Estimates, from a fitted model

# ML-estimated Young's modulus [GPa]; ML-estimated T_m [K]; ML-estimated heat of formation [eV/at.]; ML-estimated polycrystalline bulk modulus [GPa]; ML-estimated atomic volume [Å³]
OsSi2 = 298 1932 -0.39 222 14.0
Tb4FeGa7.33Ge4.67 = 113 1169 -0.59 84 19.0
YErYbLuGe4O14 = 168 1978 -2.9 147 13.2
KYb3Ag6 = 45.2 895 -0.25 46.2 25
TiSn = 137 1579 -0.43 101 20
V2Co = 186 1633 -0.15 202 12.6
La0.752Y0.048Ni6.32W0.88 = 194 1639 -0.16 172 13.3
Nb2AsB0.04C0.96 = 312 2491 -0.74 221 14.1